Estimated by a model fitted to DFT

formula, space group, case, method, migration barrier [eV]
SiC, F-43m, "Cu migration by the interstitial mechanism, 3C, charge 0", ML-estimated r2SCAN meta-GGA, 1.5
orthorhombic YF₃, "Pnma, No. 62", "diffusion of interstitial niobium, doubly positive", ML-HSE06 hybrid DFT, 1.74
hexagonal BN, "P6₃/mmc, No. 194", "diffusion of interstitial iodine, singly positive", ML-estimated HSE06 hybrid DFT, 0.22
rhombohedral LiTaO₃, "R3c, No. 161", "diffusion of interstitial calcium, doubly positive", ML-predicted r2SCAN meta-GGA, 2
ZnSe, -, "diffusion of interstitial iron, net charge 0", ML-HSE06 hybrid DFT, 0.51
ZnTe, -, "diffusion of interstitial bromine, singly positive", ML-r2SCAN meta-GGA, 0.66
Au, -, migration of the Ag_Au–V_Au pair, ML-predicted r2SCAN meta-GGA, 0.78
tetragonal ZrO₂, "P4₂/nmc, No. 137", "diffusion of interstitial tungsten, net charge +4", ML-HSE06 hybrid DFT, 2.45